Ti3TaN2Ru2 (P3m1) by ML-DFT (r2SCAN) => ε<sub>1</sub> at 633 nm 5.0
Hf5IrZn4 (P4/mmm) by ML-DFT (r2SCAN) => ε<sub>1</sub> at 633 nm 1.9
ScCoAs2 (P4/nmm) by ML-DFT (r2SCAN) => ε<sub>1</sub> at 633 nm -4.4
La<sub>8</sub>Zn<sub>12</sub>Ga (Cmcm, no. 63) by ML-DFT (r2SCAN) => ε<sub>1</sub> at 633 nm -8.0
MgIn<sub>2</sub> (P6<sub>3</sub>/mmc, no. 194) by ML-DFT (r2SCAN) => ε<sub>1</sub> at 633 nm -33.4
FePt<sub>2</sub>Sn<sub>4</sub> (R-3m, no. 166) by ML-DFT (r2SCAN) => ε<sub>1</sub> at 633 nm -0.2
CuAuSn2S4 (Fmm2) by ML-r²SCAN+rVV10 => ε<sub>1</sub> at 633 nm 5.5
Co<sub>8</sub>Ni<sub>23</sub>Pd (P4/mmm, no. 123) by ML-DFT (r2SCAN) => ε<sub>1</sub> at 633 nm -13.1
Sn<sub>4</sub>Te<sub>3</sub>O (R-3m, no. 166) by ML-r²SCAN+rVV10 => ε<sub>1</sub> at 633 nm -1.9
Ca<sub>2</sub>Pt<sub>4</sub>CuTa<sub>3</sub> (Cmmm, no. 65) by ML-DFT (r2SCAN) => ε<sub>1</sub> at 633 nm 1.9
Ca<sub>3</sub>Pd<sub>11</sub> (Immm, no. 71) by ML-DFT (r2SCAN) => ε<sub>1</sub> at 633 nm -5.5
SrRh3Ge2 (Imma) by ML-DFT (r2SCAN) => ε<sub>1</sub> at 633 nm -0.3
Zr<sub>2</sub>Ta<sub>3</sub>Nb<sub>2</sub> (R3m, no. 160) by ML-DFT (r2SCAN) => ε<sub>1</sub> at 633 nm -5.4
BaCuPdGa (P6<sub>3</sub>mc, no. 186) by ML-DFT (r2SCAN) => ε<sub>1</sub> at 633 nm -5.9
MgScAgIn (Cm) by ML-DFT (r2SCAN) => ε<sub>1</sub> at 633 nm -1.0
SrPt<sub>3</sub>ZnSi (P6/mmm, no. 191) by ML-DFT (r2SCAN) => ε<sub>1</sub> at 633 nm -8.5
Ba<sub>5</sub>Ge<sub>2</sub>Si (I4/mcm, no. 140) by ML-DFT (r2SCAN) => ε<sub>1</sub> at 633 nm 7.9
In<sub>3</sub>Ga<sub>9</sub>Pb<sub>2</sub> (Immm, no. 71) by ML-DFT (r2SCAN) => ε<sub>1</sub> at 633 nm -37.6
Y<sub>6</sub>SbBi<sub>2</sub>Se<sub>3</sub> (C2/m, no. 12) by ML-DFT (r2SCAN) => ε<sub>1</sub> at 633 nm 6.2
Ta<sub>2</sub>InC (P6<sub>3</sub>/mmc, no. 194) by ML-DFT (r2SCAN) => ε<sub>1</sub> at 633 nm 7.2
NbCo<sub>2</sub>Be (P4/mmm, no. 123) by ML-DFT (r2SCAN) => ε<sub>1</sub> at 633 nm 6.3
Al8As7N (F-43m) by ML-DFT (r2SCAN) => ε<sub>1</sub> at 633 nm 10.0
Mg<sub>5</sub>ZnAl<sub>2</sub> (I4/mmm, no. 139) by ML-DFT (r2SCAN) => ε<sub>1</sub> at 633 nm -35.6
La<sub>3</sub>Ti<sub>2</sub>Sn<sub>7</sub> (Cmmm, no. 65) by ML-DFT (r2SCAN) => ε<sub>1</sub> at 633 nm 1.6
Sr<sub>6</sub>CuIn<sub>5</sub> (Cmmm, no. 65) by ML-DFT (r2SCAN) => ε<sub>1</sub> at 633 nm -7.1
Ir<sub>3</sub>VAl<sub>2</sub> (P4/mmm, no. 123) by ML-DFT (r2SCAN) => ε<sub>1</sub> at 633 nm 7.2
Fe3Ir13 (Im-3m) by ML-DFT (r2SCAN) => ε<sub>1</sub> at 633 nm -21.6
Ti<sub>2</sub>CoPt (P4/mmm, no. 123) by ML-DFT (r2SCAN) => ε<sub>1</sub> at 633 nm 2.0
Y<sub>2</sub>Ag<sub>12</sub>Al<sub>5</sub> (R-3m, no. 166) by ML-DFT (r2SCAN) => ε<sub>1</sub> at 633 nm -10.7
Nb<sub>12</sub>In<sub>3</sub>Gd (Pmmm, no. 47) by ML-DFT (r2SCAN) => ε<sub>1</sub> at 633 nm -3.1
Y<sub>2</sub>NbIn<sub>8</sub> (P4/mmm, no. 123) by ML-DFT (r2SCAN) => ε<sub>1</sub> at 633 nm -4.4
Ni2PdSb (Pmmn) by ML-DFT (r2SCAN) => ε<sub>1</sub> at 633 nm -2.5